Properties predicted by machine learning for possibly hypothetical materials:

Q: What does ML-r2SCAN+rVV10 give for V4SiTe4 (Pbam)?
A: The predicted E$_{g}$ is 0.00 eV.

Task: estimate the ML-r2SCAN meta-GGA result for CrNa$_{3}$F$_{5}$ (Cm).
Answer: predicted E$_{g}$ 1.78 eV

Q: What does ML-r2SCAN meta-GGA give for LaLiTe$_{2}$ (P3m1)?
A: The predicted E$_{g}$ is 1.99 eV.

Task: estimate the ML-r2SCAN meta-GGA result for Ag$_{3}$Fe$_{3}$GaMnCa$_{2}$ (C2/m).
Answer: predicted E$_{g}$ 0.00 eV

Task: estimate the ML-r2SCAN meta-GGA result for Hf4Ru2Au5 (P2/m).
Answer: predicted E$_{g}$ 0.00 eV

Q: What does ML-r2SCAN+rVV10 give for ordered Ta$_{0.5}$Nb$_{0.5}$VSe$_{4}$ (R3m)?
A: The predicted E$_{g}$ is 0.00 eV.

Q: What does ML-r2SCAN meta-GGA give for Ag$_{3}$Co$_{8}$CrAl$_{3}$N$_{4}$O$_{9}$ (P2/m)?
A: The predicted E$_{g}$ is 0.00 eV.

Q: What does ML-r2SCAN meta-GGA give for Ir$_{4}$Fe$_{6}$Al$_{3}$Be$_{12}$Mg$_{3}$ (Pm)?
A: The predicted E$_{g}$ is 0.00 eV.